Surrogate-model predictions

We ran ML-predicted HSE on Mo interstitial migration in Sc₂O₃ [Ia3̄] (bixbyite, +3 charge state) and found that its migration barrier is 2.25 eV.
We ran ML-estimated HSE on N interstitial migration in BAs [F4̄3m] (zinc-blende, -3 charge state) and found that its migration barrier is 1.86 eV.